Surrogate-model predictions

orthorhombic GdAlO₃(100)/orthorhombic Gd₃GaO₆(110) was studied in estimated r2SCAN+rVV10, where its work of separation equals 1.99 J/m².
Within estimated r2SCAN+rVV10, an Ag(001) coating on MgWO₄(010) (wolframite type) (remark: this method failed a lab check: a work of adhesion's change between two substrates) is found to have a work of separation of 0.58 J/m².
pyrochlore Bi₂Ir₂O₇(111)/hexagonal CaAgP(10-10) was studied in estimated r2SCAN+rVV10 (remark: this method failed a lab check: work of separation), where its work of separation equals 2.01 J/m².
Within estimated r2SCAN+rVV10, tetragonal Nb₄N₅(100)/tetragonal NbAs(001) is found to have a work of separation of 3.16 J/m².
Within estimated r2SCAN+rVV10, body-centered cubic Na(110)/hexagonal MgB₂(10-11) is found to have a work of separation of 1 J/m².
Within estimated r2SCAN+rVV10, a Pd(111) coating on RuB₂(210) (ruthenium diboride type) (remark: this method has passed no lab check, and failed one on pairs that react) is found to have a work of separation of 3.96 J/m².
Within estimated r2SCAN+rVV10, cubic Laves phase YNi₂(110)/face-centered cubic Pt(111) is found to have a work of separation of 4.77 J/m².
cubic CsAu(110)/NaCl-type NaH(100) was studied in estimated r2SCAN+rVV10, where its work of separation equals 0.3 J/m².
Fm-3m YP(100) on R-3m PtCoO2(0001) was studied in estimated r2SCAN+rVV10, where its work of separation equals 4.06 J/m².
tetragonal Cu₂HgSiTe₄(001)/cubic CaSe(100) was studied in estimated r2SCAN+rVV10, where its work of separation equals 0.62 J/m².
α-Al(111)/tetragonal Pd₄Se(110) was studied in estimated r2SCAN+rVV10, where its work of separation equals 4.29 J/m².
Within estimated r2SCAN+rVV10, cubic BaF₂(110)/rhombohedral SnSb₂Te₄(0001) is found to have a work of separation of 0.2 J/m².
cubic AlAs(111)B/cubic GaAs(111)B was studied in estimated r2SCAN+rVV10, where its work of separation equals 1.57 J/m².
hexagonal InGaO₃(0001)/rhombohedral GeSb₂Te₄(0001) was studied in estimated r2SCAN+rVV10, where its work of separation equals 0.33 J/m².
rhombohedral ZnTiO₃(0001)/cubic BN(111)A was studied in estimated r2SCAN+rVV10, where its work of separation equals 2.82 J/m².
Within estimated r2SCAN+rVV10, NaCl-type NdTe(100)/tetragonal BaMoO₄(001) (remark: this method failed a lab check: work of separation) is found to have a work of separation of 0.66 J/m².